Surrogate-model predictions for materials that may not exist

Q: What does ML-r2SCAN+rVV10 with HSE06 band edges give for the RhTe2/ML MoSSe (Se side down) junction (remark: this method failed a lab check)?
A: The ΦBn is 1.19 eV.

Q: What does ML-r2SCAN+rVV10 with HSE06 band edges give for monolayer SnS on TaC(100) (remark: this method failed a lab check)?
A: The ΦBn is 0.54 eV.